These calculated values have been blurred a little, so none is exact

{"formula": "Hf0.5Zr0.5O2 in hafnia's polar orthorhombic form, with Hf and Zr in alternate (001) planes", "case": "Al_Hf substitution next to substitutional Si on the Hf sublattice", "xc": "approximate HSE06", "0/-1 level, VBM-referenced [eV]": 1.21}